Mg2BN2Br (Pnma, orthorhombic) by ML-GW (G0W0 from r2SCAN) → estimated band gap 5.60 eV
P6422 TaSi2(0001) on R-3m B6As(01-12) by ML-r2SCAN+rVV10 with HSE06 band edges (remark: this method failed a lab check) → electron barrier 1.36 eV
indium bromide In4Br7 (R-3m, rhombohedral) by ML-r2SCAN+rVV10 → hole mass 3.7 m_e
amorphous Zn0.87Zr0.13O1.13 by ML-r2SCAN (remark: a learned potential made the glass) → static dielectric constant 14.4
Cu(111) coating on PdCoO2(01−11) (delafossite structure) by ML-r2SCAN+rVV10 (remark: this method failed a lab check) → work of separation 2.23 J/m²
Ba6NiPd2 (C2/m) by ML-r2SCAN+rVV10 → shear modulus 6.2 GPa
amorphous boron-carbon-hydrogen (37 at.% B, 58 at.% C and 5 at.% H, 2.714 g/cc) by ML-r2SCAN+rVV10 (remark: a learned potential made the glass) → Young's modulus 437 GPa
YTaO4(001)/MgI2(0001) stack by ML-r2SCAN+rVV10 (remark: this method failed a lab check) → work of separation 0.26 J/m²
Os(0001) coating on BaO(001) (rock salt structure) by ML-r2SCAN+rVV10 (remark: this method failed a lab check) → work of separation 0.98 J/m²
diamond(100) contacted by Mg2La by ML-r2SCAN → interface energy 3.08 J/m²
AlSb(001) contacted by ZrMo2 by ML-r2SCAN → interface energy 0.49 J/m²
ZrSiS/ZrNCl monolayer by ML-r2SCAN+rVV10 → unrelaxed work of separation 0.24 J/m²